Surrogate-model predictions

ML-estimated r2SCAN+rVV10 gives Pnma Sr3GeO(100) on R-3c AlF3(10-14) a work of separation of 1 J/m².

ML-estimated r2SCAN+rVV10 predicts that a film of Sn(100) [I41/amd] on Bi(0001) [R-3m] has a work of separation of 0.53 J/m².

ML-estimated r2SCAN+rVV10 gives a film of BaTiO3(110) [P4mm] on CuInS2(110) [I-42d] a work of separation of 1.19 J/m².

ML-estimated r2SCAN+rVV10 predicts that Ti(0001) on VB(101) (CrB structure) (remark: this method has passed no lab check, and failed one on pairs that react) has a work of separation of 4.92 J/m².

ML-estimated r2SCAN+rVV10 predicts that a film of Ti8Se3(20-1) [C2/m] on Ni2In3(01-11) [P-3m1] has a work of separation of 3.26 J/m².

ML-estimated r2SCAN+rVV10 predicts that a film of IrSb3(110) [Im-3] on YNiBi(110) [F-43m] has a work of separation of 2.01 J/m².

ML-estimated r2SCAN+rVV10 gives a film of Ag2O(110) [Pn-3m] on AlF3(10-14) [R-3c] a work of separation of 0.81 J/m².

ML-estimated r2SCAN+rVV10 gives Pm-3m PrMg(110) on Pm-3m MgPd(111) a work of separation of 2.45 J/m².

ML-estimated r2SCAN+rVV10 gives a film of CdSe(111)A [F-43m] on Bi2Te2S(0001) [R-3m] a work of separation of 0.31 J/m².

ML-estimated r2SCAN+rVV10 predicts that a film of ZrGe(110) [Pnma] on BaO2(001) [I4/mmm] (remark: this method failed a lab check: work of separation) has a work of separation of 1.08 J/m².

ML-estimated r2SCAN+rVV10 predicts that a film of TiC(100) [Fm-3m] on Mo5Ge3(100) [I4/mcm] has a work of separation of 1.91 J/m².

ML-estimated r2SCAN+rVV10 gives a film of NbIr3(100) [Pm-3m] on LiH(100) [Fm-3m] (remark: this method failed a lab check: work of separation) a work of separation of 3.3 J/m².